# Properties predicted by machine learning for known or invented materials (not calculations)

## HfN4Zr3 (P-6)
ML-r2SCAN results
shear modulus: 166 GPa